Machine-learning estimates for known or invented materials (not first-principles results)

Calculations on C6H2CdN2O4 [P21/c, No. 14] with ML-r2SCAN+rVV10 yield an electron band mass of 8.5 m₀. Calculations on Sn3Zr9N2 [P-3m1, No. 164] with ML-hybrid DFT (HSE06) yield an estimated band gap of 0.00 eV. With ML-DFT (r2SCAN), we obtain for a neutral Ca vacancy defect (VCa) in SnTiCa4O8 [Fd-3m, No. 227] (Ca-rich) a formation energy of 9.50 eV. With ML-DFT (r2SCAN), we obtain for the crystalline tantalum/hafnium silicate interface (remark: a learned potential made the glass) an unrelaxed work of adhesion of 2.56 J m-2. With ML-DFT (r2SCAN), we obtain for Cu2La4N [C2/m, No. 12] a K_0 of 50.4 GPa. With ML-r2SCAN+rVV10, we obtain for amorphous Ga7Se47Te46 (remark: a learned potential made the glass) a ρ of 5.13 g cm⁻³. With ML-r2SCAN+rVV10, we obtain for O6H10Cl4CuN8 [P21/c] a hole effective mass of 9.2 m₀. Calculations on SrCdBr4 [P1] with ML-r2SCAN+rVV10 yield an electron band mass of 0.43 m₀. With ML-hybrid DFT (HSE06), we obtain for a Zn substitutional on vanadium (Zn_{V}) in ScVO4 (scandium vanadate) [I41/amd, No. 141] (remark: further charges may be stable) a trap level E_t − E_v (0/+1) of 1.32 eV. Calculations on Al7Na2BH6O16 [Aea2, No. 41] with ML-DFT (r2SCAN) yield an electron band mass of 0.52 m₀. Calculations on Sc5CdSe8 [P3m1, No. 156] with ML-DFT (r2SCAN) yield a K_0 of 51.5 GPa. With ML-r2SCAN+rVV10, we obtain for monolayer arsenene on NiSi2(111) a rigid work of separation of 0.73 J m-2.